Surrogate-model predictions

Q: What does ML-predicted r2SCAN meta-GGA give for v(O)-mediated Te(O) diffusion in θ-Al2O3 (doubly positive)?
A: The migration barrier is 2.94 eV.

Q: What does estimated r2SCAN meta-GGA give for v(Rh)-mediated I(Rh) diffusion in fcc Rh?
A: The migration barrier is 1.68 eV.

Task: estimate the surrogate HSE06 hybrid DFT result for In hopping between interstitial positions in rhombohedral LaAlO3 (singly positive).
Answer: migration barrier 1.04 eV

Q: What does surrogate HSE06 hybrid DFT give for v(Y)-mediated Ca(Y) diffusion in rhombohedral YOF (net charge -4)?
A: The migration barrier is 2.83 eV.

Task: estimate the ML-HSE06 hybrid DFT result for vanadium migration by the interstitial mechanism in WS2 (P63/mmc) (bulk 2H, charge +1).
Answer: migration barrier 1.04 eV

Q: What does ML-HSE06 hybrid DFT give for v(Ga)-mediated Ni(Ga) diffusion in zinc blende GaSb (singly negative)?
A: The migration barrier is 1.48 eV.

Q: What does ML-estimated r2SCAN meta-GGA give for Co hopping between interstitial positions in rutile SnO2 (net charge 0)?
A: The migration barrier is 0.34 eV.

Q: What does ML-predicted HSE06 hybrid DFT give for vanadium migration by the interstitial mechanism in LiTaO3 (R3c) (rhombohedral, charge +5)?
A: The migration barrier is 3.02 eV.

Q: What does ML-r2SCAN meta-GGA give for Co migration by the interstitial mechanism in YF3 (Pnma) (orthorhombic, charge +1)?
A: The migration barrier is 1.34 eV.

Task: estimate the surrogate r2SCAN meta-GGA result for O migration by the vacancy mechanism in SiC (P63mc) (4H, on C's site, paired with a vacancy of C, charge +1).
Answer: migration barrier 3.77 eV

Task: estimate the ML-estimated r2SCAN meta-GGA result for v(Zn)-mediated As(Zn) diffusion in wurtzite ZnO (singly positive).
Answer: migration barrier 2.19 eV

Q: What does ML-r2SCAN meta-GGA give for v(Hf)-mediated In(Hf) diffusion in monoclinic HfO2 (net charge -5)?
A: The migration barrier is 2.32 eV.

Task: estimate the ML-r2SCAN meta-GGA result for Y migration by the vacancy mechanism in ZnS (F-43m) (zinc-blende, on Zn's site, paired with a vacancy of Zn, charge -1).
Answer: migration barrier 1.58 eV

Task: estimate the estimated r2SCAN meta-GGA result for Nb hopping between interstitial positions in garnet Y3Al5O12 (triply positive).
Answer: migration barrier 1.28 eV

Task: estimate the surrogate r2SCAN meta-GGA result for Zr migration by the vacancy mechanism in C (Fd-3m) (diamond-cubic, on C's site, paired with a vacancy of C, charge -2).
Answer: migration barrier 8.57 eV

Q: What does surrogate r2SCAN meta-GGA give for S migration by the interstitial mechanism in BeO (P63mc) (wurtzite, charge 0)?
A: The migration barrier is 1.48 eV.

Task: estimate the ML-r2SCAN meta-GGA result for La migration by the vacancy mechanism in Cu (Fm-3m) (fcc, on Cu's site, paired with a vacancy of Cu).
Answer: migration barrier 1.36 eV

Task: estimate the ML-estimated r2SCAN meta-GGA result for v(O)-mediated Se(O) diffusion in β-Ga2O3 (doubly positive).
Answer: migration barrier 2.74 eV

Q: What does surrogate r2SCAN meta-GGA give for In migration by the interstitial mechanism in CaF2 (Fm-3m) (fluorite-type, charge +3)?
A: The migration barrier is 2.33 eV.

Q: What does ML-r2SCAN meta-GGA give for v(Co)-mediated Cr(Co) diffusion in fluorite-type CoSi2?
A: The migration barrier is 2.54 eV.

Q: What does estimated r2SCAN meta-GGA give for v(Pt)-mediated Pd(Pt) diffusion in fcc Pt?
A: The migration barrier is 1.45 eV.

Task: estimate the surrogate r2SCAN meta-GGA result for Ru migration by the interstitial mechanism in Si (Fd-3m) (diamond-cubic, charge +1).
Answer: migration barrier 0.78 eV

Task: estimate the ML-predicted r2SCAN meta-GGA result for Si hopping between interstitial positions in zinc blende AlAs (net charge 0).
Answer: migration barrier 0.89 eV

Q: What does ML-predicted HSE06 hybrid DFT give for Hf hopping between interstitial positions in diamond-cubic Ge (singly positive)?
A: The migration barrier is 1.84 eV.